Learned estimates of DFT results for real and hypothetical materials (not calculations)

ML-DFT-r2SCAN run on VRh₃Pt₁₂ (space group P4/mmm, #123) finished: plasma energy ħω_p = 5.02 eV
ML-r²SCAN, from the Fermi surface run on BaPd₂Ge (space group P6₃/mmc, #194) finished: average unscreened plasma frequency = 5.35 eV
ML-DFT-r2SCAN run on Ca₈HfZn₂Ga (space group I4mm, #107) finished: plasma energy ħω_p = 2.11 eV
ML-DFT-r2SCAN run on Nb₅W₄Al (space group P4/mmm, #123) finished: plasma energy ħω_p = 4.45 eV
ML-DFT-r2SCAN run on La₃IrIn (space group P2₁/m, #11) finished: plasma energy ħω_p = 2.29 eV
ML-DFT-r2SCAN run on Al3In3Cu2Pd4 (space group Pmma) finished: plasma energy ħω_p = 5.75 eV
ML-DFT-r2SCAN run on Sr3MnH6 (space group P4/mbm) finished: plasma energy ħω_p = 1.14 eV
ML-DFT-r2SCAN run on Tb₂Fe₃Al (space group R3̄m, #166) finished: plasma energy ħω_p = 2.26 eV
ML-DFT-r2SCAN run on Si₆Zn₅Sn (space group Cmmm, #65) finished: plasma energy ħω_p = 6.24 eV
ML-DFT-r2SCAN run on Ti₆Nb₄Zn₅Mo₃Rh₂ (space group P6̄m2, #187) finished: plasma energy ħω_p = 2.59 eV
ML-DFT-r2SCAN run on MgIn₄Ga₂Ag₂Ir (space group P4mm, #99) finished: plasma energy ħω_p = 5.57 eV
ML-DFT-r2SCAN run on CaIrGe₃ (space group I4mm, #107) finished: plasma energy ħω_p = 4.18 eV
ML-DFT-r2SCAN run on MgAl2Ag4Pd6 (space group I-4m2) finished: plasma energy ħω_p = 6.04 eV
ML-DFT-r2SCAN run on CaTa₂Ni₄ (space group P4/mmm, #123) finished: plasma energy ħω_p = 3.39 eV
ML-DFT-r2SCAN run on MnPdGa (space group P6₃/mmc, #194) finished: plasma energy ħω_p = 6.27 eV
ML-DFT-r2SCAN run on Ca₅Pd₂Ag (space group I4/mcm, #140) finished: plasma energy ħω_p = 2.94 eV